As2Ni2Sc(112) surface (P4/nmm, #129) / an ML model of the study of adsorption in HSE06+D4 (starting from r²SCAN's structures) / adsorption energy of O by HSE06+D4 -0.39 eV
amorphous Ge41Sb20Te36S3 / ML-HSE06 (remark: a learned potential made the glass) / estimated gap without tail states 1.23 eV
CdNa4P2 (Cc, #9) / ML-r²SCAN+rVV10 / shear modulus 18.7 GPa
Ti7ZrC8 (P63/mmc) / ML-r²SCAN / estimated band gap 0.00 eV
Cu10HfSc (Pmmm, #47), neutral Hf vacancy defect (Vac_Hf), Hf-rich / ML-r²SCAN / defect formation energy 2.58 eV
Si0.625Ge0.375/AlP heterojunction, pseudomorphic on GaAs(001) / ML-HSE06 + spin-orbit coupling (remark: this method failed a lab check) / hole barrier from the first layer into the second 1.03 eV
Cu4O3Y(102) surface (P4/mmm, #123) / ML-r²SCAN / work function 4.23 eV
Amm2 BaTiO3(100) on R-3c NdAlO3(10-14) / ML-r²SCAN+rVV10 with HSE06 band edges (remark: 4f levels left out) / valence offset (film less substrate) 0.43 eV
amorphous La0.79Si0.21O1.488N0.078 / ML-r²SCAN+rVV10 (remark: a learned potential made the glass) / density 5.74 g/cm³
TaMoN on InGaAs2(110) / ML-r²SCAN / interface energy 0.52 J/m²
O5TiZn3 (Pca2_1, #29) / ML-HSE06 / estimated band gap 3.43 eV
CsIn2S6Ti (P6_3/mcm, #193) / ML-r²SCAN / shear modulus 8.9 GPa